Estimates, from a fitted model

# ML-estimated enthalpy of formation from the elements [eV per atom]
La$_{2}$Sb$_{3}$S$_{23}$ -0.51
NbNSe (I$\bar{4}$2d) -0.92
AsIrSe -0.64
NdHO$_{2}$ -2.81
MnIn$_{6}$ -0.02
MnV8 -0.06
Dy3Al12Pb2 -0.35
SrH$_{2}$O$_{2}$ -2.01
Ti$_{0.96}$Gd$_{0.04}$H$_{1.5}$ -0.46
GdAl$_{3}$ -0.45
Mg$_{3}$Si$_{4}$ -0.07
IrF$_{4}$ -1.48
Ag2Ru3O7 -0.89
LaTa$_{7}$ (Cmmm) 0.06
Cs$_{3}$EuGaCuF$_{10}$ -3.12
InBeH3 0.11